Surrogate-model predictions

ML-r2SCAN+rVV10 gives PbO(100) with a Li3Sb(111) overlayer a work of separation of 0.36 J/m². ML-r2SCAN+rVV10 predicts that Nb2C(011) with a LaZn(110) overlayer has a work of separation of 2.45 J/m². ML-r2SCAN+rVV10 predicts that La2Si2O7(011) with a K(100) overlayer (remark: this method failed a lab check: work of separation) has a work of separation of 0.89 J/m². ML-r2SCAN+rVV10 predicts that P4/mmm MnGa(001) on Pnma LaAsTe(001) (remark: this method failed a lab check: work of separation) has a work of separation of 1.79 J/m².